Machine-learning estimates, not calculations

compound & space group & system & functional & result \\
\hline
α-quartz SiO2 & P3221 & Sn-on-Si substitution and the V_O defect on neighbouring sites & ML-predicted HSE06 & energy lowering upon pairing, Sn_Si(-1) + v_O(0) → Sn_Si–v_O(-1) 1.89 eV \\
beta-Ga2O3 & - & germanium in place of one gallium atom next to a Cu_i interstitial & surrogate HSE06 & stabilization energy of the pair in Ge_Ga(+1) + Cu_i(+2) → Ge_Ga–Cu_i(+3) -0.79 eV \\
wurtzite GaN & P63mc & first-neighbour pair formed by a single H interstitial and the Mn_i defect & estimated HSE06 & binding energy of the pair in charge state +1 0.86 eV \\
HfO2 & Pca21 & O interstitial beside Lu in place of one Hf atom & surrogate HSE06 & complex binding energy with E_F at the host's own trapped hole's level 0.53 eV \\
zinc-blende ZnS & F-43m & Al on Zn's site next to Sn on Zn's site & surrogate HSE06 & reaction energy gain for Al_Zn(+1) + Sn_Zn(-2) → Al_Zn–Sn_Zn(-1) 1 eV \\
alpha-Ge & - & nearest-neighbor pair of a Sb_Ge substitution and gallium replacing a germanium atom & ML-estimated HSE06 & fixed-charge binding energy (q = 0) 0.44 eV \\
α-Al2O3 & - & Cr_i defect adjacent to a single Cl atom replacing O & ML-estimated HSE06 & binding energy (positive if they attract) (Cl_O(-1) + Cr_i(0) → Cl_O–Cr_i(-1)) 1.4 eV \\
monoclinic ZrO2 & P21/c & Ag substituting for Zr and the Zr vacancy on neighbouring sites & ML-predicted HSE06 & defect-pair binding energy for Ag_Zr(0) + v_Zr(0) → Ag_Zr–v_Zr(0) 1.07 eV \\
diamond & - & O interstitial and Bi occupying one C site side by side & surrogate HSE06 & pair binding energy at total charge -1 3.32 eV \\
zinc-blende GaAs & - & W_Ga-Na_i pair & estimated HSE06 & energy lowering upon pairing, W_Ga(-1) + Na_i(+1) → W_Ga–Na_i(0) 0.56 eV \\
B1 MgO & - & Ga occupying one Mg site in the first coordination shell of one Cu atom in place of a host Mg atom & ML-HSE06 & pair binding energy (Cu_Mg(+1) + Ga_Mg(+1) → Cu_Mg–Ga_Mg(+2)) -0.3 eV \\
zinc-blende SiGe & - & nearest-neighbor pair of a Li_i interstitial and Ag substituting for Ge, an ordered alloy & ML-estimated HSE06 & fixed-charge binding energy for Ag_Ge(-1) + Li_i(+1) → Ag_Ge–Li_i(0) 0.74 eV \\
2H-WSe2 & P63/mmc & vacancy on the Se sublattice in the first coordination shell of substitutional Cd on the W site & ML-estimated HSE06 & binding energy, neutral complex from neutral partners 1.37 eV \\
4H-SiC & P63mc & Zn on C's site next to interstitial C & estimated HSE06 & binding energy (positive if they attract) (Zn_C(-2) + C_i(0) → Zn_C–C_i(-2)) 1.11 eV \\
c-BAs & - & F on As's site next to interstitial Co & ML-estimated HSE06 & binding energy at E_F = the valence band's top -0.26 eV \\
hafnon, HfSiO4 & - & F on O's site next to Si on Hf's site & ML-estimated HSE06 & reaction energy gain for F_O(+1) + Si_Hf(-2) → F_O–Si_Hf(-1) 1.8 eV \\